Approximate values: calculated results with some random noise added.

If you need the energy of segregation from the bulk for the B-on-Ge substitutional defect with 5 Ti and 1 Ge neighbours in the amorphous Ti0.50(Si,Ge)0.50 overlayer on Si0.5Ge0.5 (contact sample 13, site 1), approximate r2SCAN (VASP, relaxed, k points: 4) gives -0.20 eV.
According to approximate r2SCAN meta-GGA, the energy barrier for migration within the (0 0 1) plane for Co_{i} diffusion in bulk 2H-tungsten(IV) selenide (P63/mmc, neutral charge state, unpaired electrons: 1) (remark: At the lowest form or the saddle a carrier is only weakly bound, and spreads over much of the supercell) equals 0.9 eV.
For a Σ13(510) grain boundary in Cu with its roomy atom taken out and S for its tight atom, the approximate r2SCAN meta-GGA ΔE_seg per defect is about -0.60 eV.
[approximate r2SCAN meta-GGA] The (2-/0) level relative to the valence band maximum for the Ba–Zr complex (Ba_{Hf}–Zr_{Hf}) in m-hafnium(IV) oxide (remark: the host may rearrange around Ba_Hf–Zr_Hf(0)) is about 1.08 eV.
Q: What is the approximate PBE0 (2-/1-) level relative to the valence band maximum for the N–Zn complex (N_{O}–Zn_{Al}) in alpha-aluminum(III) oxide (R-3c)? A: 4.16 eV.
Question: For F on O's site next to interstitial O in alpha-Al2O3 (R-3c) (remark: F_O–O_i(0) has rearranged away from the named sites; F_O–O_i(-1) has rearranged away from the named sites), what is the metastable acceptor ionization energy (1-/0) in approximate r2SCAN meta-GGA? Answer: about 1.64 eV.
For diffusion of the Co_{Ir}-V_{Ir} complex in fcc iridium (Fm-3m), approximate r2SCAN meta-GGA gives the activation energy of diffusion as about 4.0 eV.
For the upper bound for the barrier height of long-range 3-D migration of N_{i} diffusion in monoclinic hafnium(IV) oxide (P21/c, 3+ charge state), approximate r2SCAN meta-GGA yields 2.42 eV.
The predicted free energy of grain boundary segregation for magnesium in nickel at 600 K, using approximate r2SCAN meta-GGA, is -0.61 eV.
As for C on B's site next to C on N's site in BN (F-43m) (remark: at or just beyond a band edge in HSE06), the (2-/0) level relative to the valence band maximum with approximate HSE06 hybrid DFT comes out at about 5.7 eV.
This section concerns Co migration by the interstitial mechanism in Si2N2O (Cmc21, orthorhombic, charge +1, unpaired electrons: 2), whose migration barrier along [0 0 1] in approximate HSE06 hybrid DFT is about 0.28 eV.
The table lists the approximate r2SCAN meta-GGA change in band lineup (Al0.25Ga0.75N minus GaN) for an interstitial chlorine atom at the interface of Al0.25Ga0.75N grown on (0001)-oriented GaN (2.85×10¹⁴ atoms/cm²) (remark: a nearly equal site gives another shift) as about 1.1 eV.
Note on the interface between the Si0.5Ge0.5 film and the Si(001) substrate (remark: the alloy is an ordered stand-in): conduction band offset of Si0.5Ge0.5 with respect to Si with approximate r2SCAN meta-GGA is about 0.21 eV.
This section concerns R-3m CdCN2(01-12) on Fd-3m MgSc2S4(100), whose conduction band offset of the film with respect to the substrate in approximate r2SCAN+rVV10 with HSE06 band edges is about 1.20 eV.
When Te in place of Ge or Si at the interface of Ge on Si(110) (0.8×10¹⁴ per cm²) is treated with approximate r2SCAN meta-GGA, the interface segregation energy E_seg with respect to bulk Si is about -0.1 eV.
